Machine-learning estimates, not calculations

[surrogate DFT-r2SCAN] anatase TiO₂, interstitial Mn diffusion, q = +2: migration barrier = 0.76 eV
[ML-predicted DFT-HSE06] α-quartz SiO₂ [P3₂21, No. 154], Zn-Ba pair (Zn(Si)–Ba(Si)): binding energy (positive if they attract) (Ba_Si(-1) + Zn_Si(-2) → Ba_Si–Zn_Si(-3)) = -0.5 eV